Note: every value here is a machine-learned estimate of the named method's result; none was calculated or measured. Some random noise has been added.

Estimated DFT-r2SCAN | Zn at a site normally held by Si where YRh2 meets Si (001) (remark: an idealized interface) | segregation energy (final minus initial energy as the dopant leaves the semiconductor interior for the best interface site) | about -2.2 eV
Within the estimated DFT-HSE06 approximation, the binding energy of the complex (neutral pair from neutral constituents, energy cost of separating the pair) for a substitutional Ti dopant paired with a substitutional S dopant (Ti_Si–S_Si) in diamond cubic Si (Fd3̄m) takes the value 2.2 eV.
Estimated complex binding energy (energy released on pairing) for neutral pair from neutral constituents for a vacancy of Zn next to Sn on Zn's site in wurtzite ZnO (P63mc) (estimated DFT-HSE06): 4.06 eV.
According to estimated DFT-r2SCAN, the dopant segregation energy (positive if the dopant prefers the semiconductor interior to every interface site) for the Pd_i defect at the plane of contact between VGe2 and Si (110) (remark: an idealized interface) equals about -1.9 eV.
